Every entry in this file is a machine-learned estimate of what the listed functional would return, not a calculated or measured result. Some random noise has been added.

When a complex of the Sn vacancy and a single Cd atom replacing Sn at nearest-neighbour separation in SnO is treated with ML-HSE06, the pair binding energy (energy of the isolated neutral defects minus that of the neutral pair) is about 0.1 eV.
For a layer of Ag(001) on a substrate of molybdenum disilicide-type WSi2(001) with 8.7e14 B atoms per square centimetre sandwiched between them (remark: not checked against measurements), the interfacial work of separation (both surfaces relaxed, impurity retained by the one that binds it more strongly) expected from ML-r2SCAN is about 1.3 J/m².
Within ML-r2SCAN, the work of separation (relaxed separated slabs minus the joined interface, per unit area, with the impurity on its preferred side) for an overlayer of Ru(0001) on BaO-ended BaZrO3(001) (cubic perovskite structure) with 8.5e14 Cr atoms per square centimetre at the buried interface (remark: not checked against measurements) comes to 1.8 J/m².
The ML-HSE06 data give the pair stabilization energy (energy saved by combining two neutral defects into a neutral complex) for germanium containing S on a host lattice site and As on a host lattice site as nearest neighbours as 1.4 eV.
The interface segregation energy that ML-r2SCAN assigns to a substitutional Al atom at the interface of YB2 on Si(111) (remark: an idealized interface) is about -0.4 eV.
In ML-r2SCAN, the segregation energy (minimum dopant energy over interface sites minus its energy within the semiconductor) associated with B on a host lattice site at the boundary between SiGe(001) and a film of Mg (remark: an idealized interface) is about -1.2 eV.
When the interface between Zn(0001) and W2C(101) (ζ-Fe2N structure) containing a sheet density of 5.9e14 B atoms per cm² (remark: this method has passed no lab check, and failed one on pairs that react) is treated with ML-r2SCAN+rVV10, the interfacial work of separation (both surfaces relaxed, impurity retained by the one that binds it more strongly) is 1.49 J/m2.
ML-r2SCAN relaxed interfacial work of separation for the Pb(001)/Mo2C(101) (ζ-Fe2N structure) interface with C at a dose of 1.3e15 cm^-2 (remark: not checked against measurements): about 0.1 J/m2.
With exchange and correlation described by ML-HSE06, the binding energy (neutral pair relative to its separate neutral parts, positive if bound) for a pair of adjacent defects in Si (Fd-3m) comprising Ta occupying one Si site and Ta on the Si sublattice is about 2.42 eV.
ML-r2SCAN puts the relaxed separation work for the Co(0001)/TaN(110) (rock salt structure) junction incorporating an amount of O equivalent to 1/2 ML (remark: not checked against measurements) at about 0.93 J/m2.
We consider an interstitial H atom at an interface site in the Sc5Sn3/Si(001) stack (remark: an idealized interface), for which the ML-r2SCAN segregation energy per dopant atom is -2.13 eV.
For a vacancy on the Y sublattice in Y2O3 (Ia-3) after capturing the C_i defect, the ML-HSE06 neutral-state binding energy is 6.99 eV.
Based on ML-r2SCAN+rVV10, the work of adhesion (energy per area to part the interface into relaxed surfaces, leaving the impurity where the energy is lower) for Cu(111) deposited over 11.4 atoms of S per square nanometre on MoB2(10-14) (rhombohedral MoB2 structure) (remark: this method has passed no lab check, and failed one on pairs that react) is estimated at about 0.8 J/m².
Property: binding energy; system: a defect pair in SnO with the H interstitial next to La occupying one Sn site (remark: all defects neutral); ML-HSE06 value: about 1.03 eV.
